# Values estimated by a neural network for materials that may not exist

We ran ML-r²SCAN, quasi-harmonic to first order on ZnAl2S4 (Cmcm) and found that its mean linear thermal expansion at 300 K by r2SCAN is 7.8 10⁻⁶/K.
We ran ML-r²SCAN on Cs4CuAuP2 (C2/m) and found that its mean linear thermal expansion at 300 K is 25.0 ppm/K.